compound & space group & functional & effective mass of holes [m0] \\
\hline
Tl$_3$GeOsBr$_2$Cl$_7$ & P1, No. 1 & ML-r²SCAN+rVV10 & 5 \\